| Formula | Space group | Case | Theory | Remark | Result |
|---|---|---|---|---|---|
| melt-quenched amorphous Hf0.69Sn0.31O0.8N0.8 | - | - | ML-r2SCAN with HSE06's shift | a learned potential made the glass; this method failed a lab check | estimated E_Tauc 2.81 eV |
| melt-quenched amorphous S78Zr22 | - | - | ML-r2SCAN+rVV10 | a learned potential made the glass | energy of formation from the elements -0.86 eV atom⁻¹ |
| monoclinic Cu2GeTeS2 | No. 9 | H interstitial (H(i)), in the growth regime where the defect forms most readily | ML-r2SCAN+rVV10 with HSE06 band edges | further charges may be stable | E_form (E_F at midgap) 1.58 eV |
| TiO(SeO3) | P21/c | (100) surface | ML-DFT (r2SCAN) | - | ionisation energy 7.48 eV |